# Learned estimates of DFT results for possibly hypothetical materials (not simulated directly)

Task: estimate the ML-DFT (r2SCAN) result for Al and S on each other's sites in Al3Zn3PS6 in C2 (charge: 0).
Answer: defect formation energy E_form of a closely spaced antisite pair 7.2 eV

Q: What does ML-r2SCAN+U give for the H–Rb antisite pair in C16H12N4O22Rb2U in P-1 (charge: 0)?
A: The defect formation energy E_form of a closely spaced antisite pair is 2.3 eV.

Task: estimate the ML-DFT (r2SCAN) result for the B–Be antisite pair in Be2B2O5 in P21 (charge: 0).
Answer: defect formation energy E_form of a closely spaced antisite pair 1.4 eV

Q: What does ML-DFT (r2SCAN) give for Sn and Al on each other's sites in Al3Sn in I4/mmm (charge: 0)?
A: The defect formation energy E_form of a closely spaced antisite pair is 0.2 eV.

Q: What does ML-DFT (r2SCAN) give for the Al–Cu antisite pair in BaCu6Al5 intermetallic in I-42d (charge: 0)?
A: The defect formation energy E_form of a closely spaced antisite pair is 0.5 eV.

Q: What does ML-r2SCAN+rVV10 give for Sb and As on each other's sites in Sb2AsS2 in C2/m (charge: 0)?
A: The defect formation energy E_form of a closely spaced antisite pair is 0.4 eV.

Q: What does ML-DFT (r2SCAN) give for the Ir–Y antisite pair in yttrium iridium boride YIr3B2 in P6/mmm (charge: 0)?
A: The defect formation energy E_form of a closely spaced antisite pair is 4.5 eV.

Q: What does ML-DFT (r2SCAN) give for Si and Hf on each other's sites in Hf2Ti5SiC5 in C2/m (charge: 0)?
A: The defect formation energy E_form of a closely spaced antisite pair is 4.6 eV.